ML estimates for possibly hypothetical materials (not calculations).

ML-DFT (r2SCAN) run on monoclinic Cu3Th2TeSe5 (Cc) finished: energy of formation = -1.13 eV per atom
ML-r2SCANh run on Ga3Sn3TcSi2O9 (R3m) finished: energy of formation = -1.88 eV per atom
ML-DFT (r2SCAN) run on tetragonal Ni2Mn4Hf6Ca2Ba (P4/mmm) finished: energy of formation = -0.07 eV per atom
ML-r2SCAN+rVV10 run on trigonal AlBeAsTe (P3) finished: energy of formation = -0.49 eV per atom
ML-HSEsol run on orthorhombic BaPt35S36 (Pmm2) finished: energy of formation = -0.61 eV per atom
ML-DFT (r2SCAN) run on HfIn4Se7S (Cm) finished: energy of formation = -0.87 eV per atom
ML-r2SCAN+rVV10 run on AgScSb4Te8 (F-43m) finished: energy of formation = -0.29 eV per atom
ML-DFT (r2SCAN) run on Fe2Mn2N3 (Cmcm) finished: energy of formation = -0.28 eV per atom